Estimates, from a fitted model

# ML-estimated Debye temperature [kelvin]; ML-estimated shear modulus G [gigapascals]; ML-estimated bulk modulus [GPa]; ML-estimated room-temperature thermal conductivity [W/mK]; ML-estimated Young's modulus [GPa]
cubic Sr₀.₉₂Ni₄As₈.₈₅Sn₃.₁₅ [Im3̄, no. 204]: 298, 48.1, 90, 8, 123
CuHfSb₂: 246, 41.1, 90, 19, 108
TmTa6Fe6: 341, 89, 220, 7.8, 235
NSnZn₃: 239, 27.6, 76, 12, 72
La₀.₉₈₅Ba₀.₀₀₇V₀.₇Ti₀.₃O₂.₉₁: 456, 70, 160, 2.7, 182
Ba₀.₉Sr₀.₁Pb₃: 130, 16.5, 34, 9, 44.3
TlCr3Hg3Se8: 177, 21.4, 46, 0.64, 55
tetragonal LaSr₀.₇Ba₀.₃NiO₄ [I4/mmm, no. 139]: 383, 63, 130, 3.0, 157
Cu₂SiHgSe₀.₂S₃.₈: 273, 28.7, 80, 0.9, 76
NNiTi₃: 519, 96, 190, 16, 250
Cr₃K₂P₃: 279, 22.1, 39, 5.0, 57
Cu₄NaSn: 262, 29.0, 79, 43, 78
Pb0.7Sn0.19Se0.81Te0.3 [Fm-3m]: 166, 21.4, 43, 0.73, 55
BrSe₇Ta₂: 170, 15.6, 27, 1.3, 40.1
tetragonal CoGa₅Gd [P4/mmm, no. 123]: 352, 58, 90, 33, 142
cubic Mn₁₃Nd [Fm3̄c, no. 226]: 404, 68, 110, 4.4, 169
cubic CuSbSe₄Zn₂ [F4̄3m, no. 216]: 232, 22.2, 49, 1.8, 58
Ni₃Al₀.₆Ga₀.₄: 444, 75, 170, 24, 203
NiPdPr: 220, 32.9, 100, 20, 94
TbFe4In8: 265, 43.4, 90, 9, 111
cubic Fe₂Pt [Fd3̄m, no. 227]: 295, 62, 170, 35, 164
tetragonal AsORuZr [P4/nmm, no. 129]: 350, 67, 150, 7.1, 172
BaCo₂OS₂: 284, 31.2, 61, 1.7, 80
BaFe₂N₂: 384, 53, 100, 4.8, 134